Estimated by a model fitted to DFT

formula & functional & remark & work of separation [J/m²] \\
\hline
hexagonal LaCu₂ (0001)/cubic ZnS (111)A interface & ML-estimated r²SCAN+rVV10 & this method failed a lab check: work of separation & 1.5 \\
ζ-Fe2N-type W₂C (010)/orthorhombic Ge₂ON₂ (010) interface & ML-estimated r²SCAN+rVV10 & this method failed a lab check: work of separation & 3.6 \\
L12 ThRh₃ (111)/monoclinic MoO₂ (100) interface & ML-estimated r²SCAN+rVV10 & - & 2.2 \\
rhombohedral ScAlCO (101̄1)/cubic ZnSe (110) interface & ML-estimated r²SCAN+rVV10 & - & 0.9 \\
hexagonal Nb₂GaC (0001)/cubic Si (100) interface & ML-estimated r²SCAN+rVV10 & this method failed a lab check: work of separation & 3.9 \\
I41/amd Sn(100) on I-42d CuAlSe2(101) & ML-estimated r²SCAN+rVV10 & this method failed a lab check: work of separation & 0.6 \\
tetragonal Ti₂N (110)/orthorhombic AgCuS (010) interface & ML-estimated r²SCAN+rVV10 & this method failed a lab check: work of separation & 3.6 \\
tetragonal TaRu (110)/cubic V₃Si (111) interface & ML-estimated r²SCAN+rVV10 & - & 4.6 \\
Fm-3m HoTe(100) on Fm-3m YH2(110) & ML-estimated r²SCAN+rVV10 & - & 1.1 \\
cubic Xe (111)/tetragonal Cu₂WS₄ (001) interface & ML-estimated r²SCAN+rVV10 & - & 0.2 \\
R-3m RbTbSe2(0001) on Fm-3m MgO(100) & ML-estimated r²SCAN+rVV10 & - & 0.2 \\
Pm-3n W(100) on Imm2 SrSi6N8(010) & ML-estimated r²SCAN+rVV10 & this method failed a lab check: work of separation & 3.5 \\